Read every value below as a machine-learned estimate of what the stated method would give, not as a calculation or measurement. Some random noise has been added.

Entry for the N_Si substitutional defect in the interfacial region of HfSi/SiGe (110) (remark: an idealized interface): surrogate DFT-r2SCAN interfacial segregation energy = -3.3 eV.
If surrogate DFT-r2SCAN is used for an overlayer of Sn (100) on Co2Si-structured Ni2Si (210) with an amount of B equivalent to 1.07 ML at the buried interface (remark: not checked against measurements), the resulting relaxed interfacial work of separation is 0.8 J/m2.
The relaxed work of separation (impurity left on the energetically preferred surface) for W (110)/ZrO2 (110) (polar orthorhombic hafnia type) with 10.1 atoms of N per square nanometre between film and substrate (remark: this method failed a lab check: a work of adhesion's change between two substrates), according to surrogate r2SCAN+rVV10, is about 1.4 J/m2.
Q: What is the surrogate DFT-r2SCAN solute segregation energy (energy with the dopant at its preferred interface site less that with it in the semiconductor) for a single Cu interstitial at the interface between W5Si3 and Si (111) (remark: an idealized interface)? A: -1.72 eV.
For a system consisting of a layer of RuAl (110) on a substrate of rhenium diboride-structured ReB2 (11-20) with Cl at 0.58 monolayer coverage sandwiched between them (remark: not checked against measurements), the surrogate DFT-r2SCAN interfacial work of separation is 0.7 J/m2.
Within surrogate DFT-HSE06, the binding energy of the complex for neutral defects (positive = bound) for the Sc_i–Sb_Si pair in Si-I comes to about 0.15 eV.
Result for O at an interstitial site added to a cluster of one Se substituted next to a vacancy in Si-I (remark: all defects neutral), surrogate DFT-HSE06 level, binding energy of the added interstitial: 2.4 eV.
Based on surrogate r2SCAN+rVV10, the relaxed work of separation (impurity left on the energetically preferred surface) for an interface holding C impurities at 1.4e15 cm⁻² between Ta (110) and molybdenum disilicide-structured WSi2 (101) (remark: this method has passed no lab check, and failed one on pairs that react) is estimated at 2.0 J/m2.
Method: surrogate DFT-r2SCAN; property: energy of segregation (dopant at the optimal interface site minus dopant in the semiconductor); structure: the TiAl (L10)/Si (111) interface with an interstitial Na atom (remark: an idealized interface); value: -1.6 eV.
Note on a complex of a selenium-on-oxygen substitution and sodium in an interstitial position in hafnium zirconate (HfZrO4) (Pc, chemically ordered alloy): pair binding energy for neutral defects (isolated defects minus complex) with surrogate DFT-HSE06 is 0.1 eV.
In the surrogate DFT-HSE06 description of a single B interstitial bound to a vacancy whose nearest neighbours include three Al in diamond cubic silicon (Fd-3m, No. 227), the interstitial detachment energy (cost of moving the added interstitial far from the cluster, all species neutral) is 4.9 eV.
For reference, the surrogate DFT-HSE06 binding energy (positive if they attract) (between neutral defects) for a fluorine atom occupying a nitrogen lattice site next to a strontium atom occupying a boron lattice site in BN (F-43m, no. 216) is about 5.85 eV.
This section concerns Au (111) on Nb-terminated aluminium diboride-structured NbB2 (0001) with 1.1e15 Cl atoms per square centimetre trapped beneath the film (remark: not checked against measurements), whose work of separation after relaxation in surrogate DFT-r2SCAN is 0.1 J/m2.
In surrogate r2SCAN+rVV10, the work of separation (relaxed separated slabs minus the joined interface, per unit area, with the impurity on its preferred side) associated with Sn (100) deposited over 5.3 atoms of Mg per square nanometre on Co-terminated FeSi-structured CoSi (111) (remark: this method has passed no lab check, and failed one on pairs that react) is about 1.90 J/m2.
